Machine-learning estimates, not calculations

We ran surrogate r2SCAN+rVV10 on LaScO3(010) with a TiN(001) overlayer (remark: this method failed a lab check: a work of adhesion's change between two substrates) and found that its work of separation is 1.6 J m-2.

When tetragonal Ta4N5(001)/hexagonal LaZn5(11-21) is calculated with surrogate r2SCAN+rVV10, the work of separation is 2.2 J m-2.

We ran surrogate r2SCAN+rVV10 on β-Mn-type Mo3Al2C(110)/cubic CsPbF3(110) (remark: this method failed a lab check: work of separation) and found that its work of separation is 1.2 J m-2.

When Pm-3m ThRh3(111) on I41/amd Sn(100) is calculated with surrogate r2SCAN+rVV10, the work of separation is 3 J m-2.